Neural-network predictions (not first-principles results):

ML-r²SCAN run on Na6Sr6Zr3As4P6 in No. 31 finished: predicted band gap in the presence of spin-orbit coupling = 1.1 eV
ML-r²SCAN run on Ni5Zn2As in No. 139 finished: predicted band gap in the presence of spin-orbit coupling = 0.0 eV
ML-r²SCAN run on BeAl4S7 in No. 5 finished: predicted band gap in the presence of spin-orbit coupling = 3.3 eV
ML-r²SCAN run on TiNb in No. 65 finished: predicted band gap in the presence of spin-orbit coupling = 0.0 eV
ML-HSE06+D3 run on CsRb2In3S6 in No. 140 finished: predicted band gap in the presence of spin-orbit coupling = 3.1 eV
ML-HSE run on NaBaAcH6 in No. 143 finished: predicted band gap in the presence of spin-orbit coupling = 3.8 eV
ML-r²SCAN run on TiNi7Pt8O24 in P-3m1 finished: predicted band gap in the presence of spin-orbit coupling = 0.1 eV
ML-HSE run on Sc6In5Bi9S30 in No. 15 finished: predicted band gap in the presence of spin-orbit coupling = 1.8 eV
ML-HSE run on Na8Sr3Ca3CuAs3Hf12 in P21 finished: predicted band gap in the presence of spin-orbit coupling = 0.0 eV
ML-r²SCAN run on Sc5ZrNi4 in No. 123 finished: predicted band gap in the presence of spin-orbit coupling = 0.0 eV
ML-r²SCAN run on HgRuIrP2 in No. 119 finished: predicted band gap in the presence of spin-orbit coupling = 0.0 eV
ML-HSE run on YCuSbTe in P4/nmm finished: predicted band gap in the presence of spin-orbit coupling = 0.0 eV